## Y6Ti2SbSe3 (space group C2/m)
ML-r²SCAN+rVV10 results
colour CIELAB (L*): 69.3

## Sn3Hg21Te5Ru3 (space group P-4m2)
ML-r2SCAN results
colour CIELAB (L*): 78.6

## TaPt5P (space group P4/mmm)
ML-r2SCAN results
colour CIELAB (L*): 78.5

## Ta9Nb10V6Pd2Au3 (space group P4/nmm)
ML-r2SCAN results
colour CIELAB (L*): 80.5

## La3Zn2Pt7 (space group R-3m)
ML-r2SCAN results
colour CIELAB (L*): 79.4

## LaIr6Sn3V (space group P-6m2)
ML-r2SCAN results
colour CIELAB (L*): 78.3

## CaCoRuB2 (space group I-4m2)
ML-r2SCAN results
colour CIELAB (L*): 66.8

## MgYPtAl (space group F-43m)
ML-r2SCAN results
colour CIELAB (L*): 73.3